| Compound | Symmetry | Functional | Electron effective mass m* [m_0] |
|---|---|---|---|
| GeSiSe3 | C2/m, No. 12 | ML-DFT (r2SCAN) | 0.37 |
| NaBF5 | P4/n, No. 85 | ML-DFT (r2SCAN) | 12.8 |
| LiRa4Ta3O12 | Im-3m | ML-DFT (r2SCAN) | 0.85 |
| RuCo2NpNaBa3O13 | Cc, No. 9 | ML-r2SCAN+U | 10.0 |